compound & theory & remark & VBM of the film relative to the substrate [eV] \\
\hline
SrCN$_2$ (01-12)/CaGeN$_2$ (110) heterostructure & ML-r²SCAN+rVV10 with HSE06 band edges & - & -0.80 \\
Fm-3m Mg2Si(111) on Fm-3m PbSe(111) & ML-r²SCAN+rVV10 with HSE06 band edges & - & 0.49 \\
RbNdSe$_2$ (0001)/Mg$_3$Sb$_2$ (01-11) heterostructure, fit 2 & ML-r²SCAN+rVV10 with HSE06 band edges & 4f levels left out & 0.54 \\
InSb (110)/Cu$_2$SnS$_3$ (010) heterostructure & ML-r²SCAN+rVV10 with HSE06 band edges & - & 0.34 \\
Ga$_2$Se$_3$ (010)/CaF$_2$ (110) heterostructure & ML-r²SCAN+rVV10 with HSE06 band edges & - & 4.80 \\
MgO (100)/AlP (110) heterostructure & ML-r²SCAN+rVV10 with HSE06 band edges & - & -2.00 \\
NaF (100)/BaZnOS (010) heterostructure & ML-r²SCAN+rVV10 with HSE06 band edges & - & -3.34 \\
CsS (011)/GaAs (110) heterostructure & ML-r²SCAN+rVV10 with HSE06 band edges & - & 0.24 \\
ZnTe (100)/hexagonal MoTe$_2$ (0001) heterostructure & ML-r²SCAN+rVV10 with HSE06 band edges & - & 0.59 \\
Na$_2$Te (110)/AcOBr (001) heterostructure & ML-r²SCAN+rVV10 with HSE06 band edges & - & 2.15 \\
RbMnF$_3$ (111)/GaSb (110) heterostructure & ML-r²SCAN+rVV10 with HSE06 band edges & - & -2.64 \\
Ba$_4$As$_2$O (001)/MgAl$_2$O$_4$ (100) heterostructure & ML-r²SCAN+rVV10 with HSE06 band edges & - & 4.33 \\
hexagonal CdSe (0001)A/PbS (111) heterostructure & ML-r²SCAN+rVV10 with HSE06 band edges & - & -1.03 \\
P63/m Si3N4(10-10) on I23 Bi12GeO20(110) & ML-r²SCAN+rVV10 with HSE06 band edges & - & 0.39 \\
Sr$_3$Ti$_2$O$_7$ (001)/Mg$_2$Ge (111) heterostructure & ML-r²SCAN+rVV10 with HSE06 band edges & - & -3.50 \\
BaHBr (001)/ZnCr$_2$O$_4$ (110) heterostructure & ML-r²SCAN+rVV10 with HSE06 band edges & - & 0.39 \\
HfSe$_2$ (0001)/PbZrO$_3$ (100) heterostructure, fit 3 & ML-r²SCAN+rVV10 with HSE06 band edges & - & 0.00 \\
CaO$_2$H$_2$ (0001)/MgAl$_2$Se$_4$ (0001) heterostructure & ML-r²SCAN+rVV10 with HSE06 band edges & - & -0.78 \\
Ca$_5$P$_3$O$_{12}$F (0001)/ScTaO$_4$ (010) heterostructure & ML-r²SCAN+rVV10 with HSE06 band edges & - & -0.23 \\
KTaO$_3$ (100)/BiCuS$_2$ (001) heterostructure & ML-r²SCAN+rVV10 with HSE06 band edges & - & -1.47 \\
PbO (100)/RbCaF$_3$ (110) heterostructure & ML-r²SCAN+rVV10 with HSE06 band edges & - & 4.20 \\
tetragonal HfO$_2$ (101)/NaI (110) heterostructure & ML-r²SCAN+rVV10 with HSE06 band edges & - & -1.79 \\
Pnma YCrO3(110) on Pnma MgB4(101), fit 3 & ML-r²SCAN+rVV10 with HSE06 band edges & - & -3.15 \\
P63/mmc BN(0001) on I-42d CuInSe2(110) & ML-r²SCAN+rVV10 with HSE06 band edges & - & -1.39 \\